Compound & Symmetry & Case & Functional & Monoisotopic lattice thermal conductivity [W/m-K] \\
\hline
SrAuF5 & P-1 & at 300 K & ML-r²SCAN & 1.57 \\